Learned estimates of DFT results for materials that may not exist (not calculations).

According to ML-HSE06 with spin–orbit coupling, In0.125Al0.875N/In0.0625Al0.1875Ga0.75N on AlN(0001) (remark: this method failed a lab check) has a hole barrier from the first layer into the second of -0.48 eV.
According to ML-r²SCAN, the (111) surface of TiAu [P4/nmm] has an adsorption energy of O by r2SCAN of -2.48 eV.
According to ML-r²SCAN, amorphous zirconium tellurium oxide (Te/(Zr+Te) = 0.07) (remark: a learned potential made the glass) has a static dielectric constant of 23.6.
At the ML-RPBE level, the (101) surface of Tc2Bi [Pnma] shows an adsorption energy of OH by RPBE of -0.15 eV.
According to ML-r²SCAN, a ScCd gate on a-ZrO<sub>2</sub> (remark: a learned potential made the glass) has a unrelaxed work of separation of 3.45 J/m².
According to ML-HSE06, the point defect Zr<sub>Lu</sub> in Lu<sub>2</sub>O<sub>2</sub>Te [I4/mmm] (remark: further charges may be stable) has a transition level above valence band (+1/0) of 1.25 eV.
According to ML-r²SCAN+rVV10, amorphous La88Ba12 oxynitride with 11% N (remark: a learned potential made the glass) has a density of 6.01 g/cm³.
At the ML-r²SCAN level, the neutral point defect V<sub>Pt</sub> in Ca<sub>3</sub>PtZn<sub>3</sub> [C2/m] (Pt-rich growth conditions) shows a defect formation energy of 2.65 eV.
According to ML-r²SCAN+rVV10 with HSE06 band edges, the Rh(001)–Hf-terminated SrHfO<sub>3</sub>(101) interface has an electron barrier of 3.04 eV.
At the ML-r²SCAN+rVV10 level, BaCeSb<sub>2</sub> [R-3m] (temperature: 300) shows a mean lattice thermal conductivity with one isotope of each element at 300 K by the Boltzmann equation in r2SCAN of 7.3 W/(m K).
According to ML-r²SCAN, Cs<sub>2</sub>PtO<sub>2</sub> [Immm] has a mean electron mass of 1.92 electron masses.
At the ML-r²SCAN+rVV10 level, amorphous Ag17Ge8Te75 (remark: a learned potential made the glass) shows a Young's modulus of 27.6 GPa.
According to ML-HSE06, Sr<sub>2</sub>Ca<sub>2</sub>La<sub>4</sub>VF<sub>17</sub> [P1] has an estimated band gap of 2.43 eV.
According to ML-r²SCAN with hybrid band edges, amorphous Zr0.8Mg0.2Te1.8 on GaN (remark: a learned potential made the glass; this method failed a lab check) has an electron barrier of 0.88 eV.
At the ML-r²SCAN level, amorphous Si71N14Ga15 at 2.226 g/cm³ (remark: a learned potential made the glass) shows a static dielectric constant of 16.3.
At the ML-r²SCAN+rVV10 level, the ML ZrS<sub>2</sub>/NbS<sub>2</sub> interface shows a unrelaxed work of separation of 0.26 J/m².
According to an ML model of a learned potential, a-Si-Sc-Sr-O-N (cation ratio Si:Sc:Sr = 63:27:10, N/(N+O) = 0.4) has a density of 3.19 g/cm³.
According to ML-r²SCAN, YCu<sub>2</sub>Si<sub>2</sub> [I4/mmm] has a bulk modulus of 127 GPa.
At the ML-r²SCAN level, the neutral point defect V<sub>O</sub> in Ag<sub>6</sub>SiO<sub>4</sub>(SO<sub>4</sub>) [I4<sub>1</sub>/amd] (O-rich growth conditions) shows a defect formation energy of 2.44 eV.
At the ML-r²SCAN+rVV10 level, Fm-3m LaMg3(110) on P63/mmc InSe(0001) (remark: this method failed a lab check) shows a work of separation of 1.14 J/m².
According to ML-r²SCAN+U, CdPdCl<sub>4</sub> [P2/m] has a bulk modulus of 15.2 GPa.
According to ML-r²SCAN, NdAgSn<sub>2</sub> [P4/mmm] (remark: 4f levels left out) has an estimated band gap of 0.00 eV.
At the ML-r²SCAN level, a (130)-oriented surface of ZrMn<sub>2</sub>BC [Cmcm] shows a surface energy of 2.20 J/m².
According to ML-HSE06, the point defect Ta<sub>Ge</sub> in Y<sub>2</sub>Ge<sub>2</sub>O<sub>7</sub> [P2<sub>1</sub>/c] (remark: further charges may be stable) has a transition level above valence band (0/-1) of 4.97 eV.